Estimates, from a fitted model

compound | ML-estimated Poisson coefficient
Si0.95Ge0.05B0.019C1.017, 0.17
S2 Y1 Zr1, 0.27
La2SiSO4, 0.29
I4 Os1 [Cmmm], 0.27
Ca3.84Lu0.16Bi3, 0.28
In6As5P, 0.29
MnCoSr, 0.29
Ta1 Zn2, 0.25